## tetragonal YMg3ZrZn11 intermetallic [P4/mmm, No. 123]
ML-r2SCAN results
elastic constant C33: 118 GPa